Properties predicted by machine learning for known or invented materials:

When Cs₂RbVO₄ in P2₁/m, monoclinic is calculated with ML-r2SCAN meta-GGA, the modulus of rigidity (G) is 11.6 GPa.
We ran ML-r2SCANh on Al₇Ga₂₄TiN₃₂ in P4̄3m, cubic and found that its E_form is -0.87 eV per atom.
We ran ML-r2SCAN+rVV10 on Pm-3n Mo3Ge(111) on I4/mmm Sr3Ti2O7(001) (remark: this method failed a lab check) and found that its work of interfacial separation is 1.71 J/m^2.
We ran an ML model of a dielectric-dependent hybrid+SOC on the La₀.₅Bi₀.₅LuO₃–SrZrO₃ heterointerface on a (001) PbSn₀.₇₅Ti₀.₂₅O₃ substrate (remark: this method failed a lab check) and found that its conduction band offset ΔEc (positive if lower in La₀.₅Bi₀.₅LuO₃) is 0.63 eV.
We ran ML-r2SCAN meta-GGA on RbB(SO₄)F₂ in Pna2₁, orthorhombic and found that its ε(0) is 4.55.
We ran an ML model of a dielectric-dependent hybrid+SOC on the Na₀.₅Ag₀.₅NbO₃–K₀.₅Na₀.₅SbO₃ heterointerface on a (001) BaTiO₃ substrate (remark: this method failed a lab check) and found that its conduction band offset ΔEc (positive if lower in Na₀.₅Ag₀.₅NbO₃) is -1.56 eV.
We ran ML-r2SCAN on a learned potential's paths on interstitial Ru (Ruᵢ) diffusion in body-centered cubic Ru (path: the easiest) and found that its migration energy barrier is 0.33 eV.
We ran ML-r2SCAN meta-GGA on LaSc₃O₆ in P6₃/m, hexagonal and found that its optical dielectric constant is 4.20.
When Br migration by the vacancy mechanism in C14H15BrO in P21 (charge: 2, path: the easiest) is calculated with ML-r2SCAN on a learned potential's paths, the migration energy barrier is 0.96 eV.
When Be₄Nb₃VMo₄O₂₄ in P1, triclinic is calculated with ML-r2SCAN+U, the average electron effective mass is 5.5 mₑ.
We ran ML-r2SCAN with HSE06 band edges on Er₃Si₅ on 4H-SiC(0001̄) (remark: this method failed a lab check; 4f levels left out) and found that its ΦBn is 2.02 eV.
We ran ML-r2SCAN meta-GGA on the neutral V_{C} defect in W₂C in Cm, monoclinic (C-rich conditions) and found that its energy of formation is 0.61 eV.
When the (Sn_Ba + Ba_Sn) defect complex in Ba₃SnO₄ in P2₁/c, monoclinic (charge: 0) is calculated with ML-r2SCAN meta-GGA, the E_f (close antisite pair) is 2.80 eV.
We ran ML-r2SCAN+rVV10 with HSE06 band edges on the In_{Sn} defect in SnS₂ in R3̄m, rhombohedral (remark: further charges may be stable) and found that its acceptor level (0/1-) above Ev is 0.66 eV.
When the (210) surface plane of Lu₂C in P4₂/mnm, tetragonal is calculated with ML-RPBE, the DFT-RPBE adsorption energy E_ads of S is -3.49 eV.
When Co₂Ni₂Pt in C2/m, monoclinic is calculated with ML-r2SCAN meta-GGA, the intraband plasma frequency is 5.75 eV.
We ran ML-r2SCAN meta-GGA on the (110) surface plane of Zr₃Si₄Se in Pmmn, orthorhombic and found that its electron work function is 4.17 eV.
We ran ML-r2SCAN meta-GGA on Ti₂Au₂Ir₂GaAl in P4̄m2, tetragonal and found that its modulus of rigidity (G) is 30.2 GPa.
We ran ML-r2SCAN+rVV10 on Si6H2Br3OTl in C2/c and found that its E_form is -0.57 eV per atom.
When SrCd2Bi in Fm-3m is calculated with ML-r2SCAN+rVV10, the predicted E_gap is 0.00 eV.
We ran ML-r2SCAN+rVV10 on 1L-MoS₂ in contact with Pt(111) and found that its work of adhesion W_adh for rigid separation is 1.22 J/m^2.
We ran ML-r2SCAN meta-GGA on HgAl₃ in P2/c, monoclinic and found that its predicted E_gap is 0.00 eV.
When Ta₉V₂₅In in C2, monoclinic is calculated with ML-r2SCAN meta-GGA, the E_form is 0.01 eV per atom.
When non-crystalline Si-Ti-Hf-O (cation ratio Si:Ti:Hf = 56:40:4) is calculated with ML-r2SCAN meta-GGA (remark: a learned potential made the glass), the DC dielectric constant is 8.3.
When amorphous Ta49Sb43Si8 oxide is calculated with ML-r2SCAN with HSE06's shift (remark: a learned potential made the glass; this method failed a lab check), the predicted optical gap E_opt from Tauc extrapolation is 4.32 eV.
When In0.125Al0.0625Ga0.8125As/Al0.25Ga0.75As0.375P0.625 on GaAs(001) is calculated with ML-HSE06+SOC (remark: this method failed a lab check), the conduction band offset ΔEc (positive if lower in In₀.₁₂₅Al₀.₀₆₂₅Ga₀.₈₁₂₅As) is 0.25 eV.
We ran ML-r2SCAN with HSE06 band edges on the Hᵢ defect in Ag₂Al₂TeS₃ in C2, monoclinic (remark: further charges may be stable) and found that its donor level (1+/0) above Ev is 1.59 eV.
We ran ML-DFT-LDA on U₆Ge₈Au₃ in P6₂22, hexagonal and found that its E_form is -0.26 eV per atom.
When Pd₃CoZr₄ in Pmmn, orthorhombic is calculated with ML-r2SCAN meta-GGA, the modulus of rigidity (G) is 36.7 GPa.
When SrLa₃Cu₉Ag₃As₄P₄ in I4mm, tetragonal is calculated with ML-r2SCAN meta-GGA, the intraband plasma frequency is 2.94 eV.
We ran ML-r2SCAN and r2SCAN+rVV10 on Cd₂GeTe₄ in I4̄, tetragonal and found that its optical dielectric constant is 9.7.
When chalcopyrite InGaSb₂ (temperature: 300) is calculated with ML-r2SCAN+rVV10, the direction-averaged phonon thermal conductivity of the isotopically pure crystal at 300 K from the Boltzmann transport equation with r2SCAN is 13.8 W/m-K.